* Mg3SSe2 (space group Imm2), (100) surface: ML-r2SCAN+rVV10 ionization potential 6.48 eV